Output of a DFT surrogate for known or invented materials (not calculations)

amorphous Zr7Ag47Te46 by ML-r2SCAN with HSE06's shift (remark: a learned potential made the glass; this method failed a lab check) -> estimated Tauc gap 1.1 eV
monoclinic YAsSe₆ (Pm), (201) surface by ML-r2SCAN+rVV10 -> surface energy 0.3 J/m²
rhombohedral MgNiN₄O₁₂ (R3̄) by ML-r2SCAN -> electronic permittivity by r2SCAN 2.7
As₃₀Te₄₅Se₂₅ glass by ML-r2SCAN+rVV10 (remark: a learned potential made the glass) -> density 5.1 g/cm³
rhombohedral CaBi₂PdO₆ (R3) by ML-r2SCAN (remark: without LO-TO splitting) -> highest zone-center phonon frequency 604 cm⁻¹
BaSnO₃/BaSn₀.₅Ti₀.₅O₃ interface (substrate: Ba₀.₅Pb₀.₅Sn₀.₅Ti₀.₅O₃(001)) by an ML model of a dielectric-dependent hybrid with spin–orbit coupling (remark: this method failed a lab check) -> electron barrier from the first layer into the second 1.9 eV
amorphous Y₀.₇Hf₀.₃O₁.₂N₀.₃/1L WSe₂ gate stack by ML-r2SCAN with hybrid band edges (remark: a learned potential made the glass; this method failed a lab check) -> electron barrier 2.5 eV
(PbO)₀.₅₄(La₂O₃)₀.₂₂₇(TeO₂)₀.₁₆(WO₃)₀.₀₇₄ glass by ML-r2SCAN+rVV10 (remark: a learned potential made the glass) -> formation energy -2.3 eV/atom
monoclinic BeB₁₀C₄ (C2) by ML-r2SCAN -> bulk modulus 252 GPa
triclinic LaBi₄Fe₅O₁₅ (P1) by ML-HSE06, on the structure from r2SCAN+U -> electronic permittivity 6.0
amorphous Ta51Si31La18 oxide by ML-r2SCAN (remark: a learned potential made the glass) -> static dielectric constant 13
triclinic Gd₄CoAt₅ (P1̄), (110) surface by ML-r2SCAN+rVV10 -> surface energy 0.3 J/m²